Estimated by a model fitted to DFT

ML-r2SCAN+rVV10 run on hexagonal GaS(0001)/trigonal GaAsO4(0001) finished: work of separation = 0.34 J/m²
ML-r2SCAN+rVV10 run on P63/mmc Ti2AlC(0001) on Pnma Nb2C(100) finished: work of separation = 3.38 J/m²
ML-r2SCAN+rVV10 run on trigonal BaMg2Sb2(10-11)/trigonal Si3N4(10-10) finished: work of separation = 1.69 J/m²
ML-r2SCAN+rVV10 run on tetragonal InGaAs2(001) [zincblende (100)]/cubic CsPbCl3(100) finished: work of separation = 0.67 J/m²
ML-r2SCAN+rVV10 run on P6/mmm YSi2(10-10) on I4/mmm Sr3Ti2O7(001) (remark: this method failed a lab check: work of separation) finished: work of separation = 1.41 J/m²
ML-r2SCAN+rVV10 run on Ba(110)/C49-type TiSi2(010) (remark: this method has passed no lab check, and failed one on pairs that react) finished: work of separation = 1.83 J/m²
ML-r2SCAN+rVV10 run on Mo(110) on B-ended ScB2(11−21) (aluminium diboride structure) (remark: this method has passed no lab check, and failed one on pairs that react) finished: work of separation = 4.9 J/m²
ML-r2SCAN+rVV10 run on Mo(110)/Li2O(111) (remark: this method failed a lab check: a work of adhesion's change between two substrates) finished: work of separation = 0.81 J/m²
ML-r2SCAN+rVV10 run on orthorhombic PdSe2(001)/cubic Cu2O(110) finished: work of separation = 1.04 J/m²
ML-r2SCAN+rVV10 run on orthorhombic BaZnOS(010)/cubic Rb2O(111) finished: work of separation = 0.28 J/m²
ML-r2SCAN+rVV10 run on tetragonal CoF2(101)/trigonal Mg3Sb2(10-11) finished: work of separation = 0.86 J/m²
ML-r2SCAN+rVV10 run on Aem2 Ta3S2(010) on Cmcm Pd3S(001) finished: work of separation = 1.45 J/m²
ML-r2SCAN+rVV10 run on P63/mcm Nb5N6(10-10) on Fm-3m Cu(110) finished: work of separation = 3.02 J/m²
ML-r2SCAN+rVV10 run on hexagonal TaB2(0001)/cubic LaZn(100) finished: work of separation = 3.69 J/m²
ML-r2SCAN+rVV10 run on tetragonal NbPd3(001)/monoclinic ZrS3(001) (remark: this method failed a lab check: work of separation) finished: work of separation = 2.16 J/m²
ML-r2SCAN+rVV10 run on P63/mmc Re(10-11) on I4/mmm Y2BiO2(103) finished: work of separation = 2.21 J/m²